Machine-learning estimates, not calculations

Formula & Theory & Work of separation [J/m²] \\
\hline
NiSb2(010)/Ti5Al2C3(0001) interface & surrogate r2SCAN+rVV10 & 2.96 \\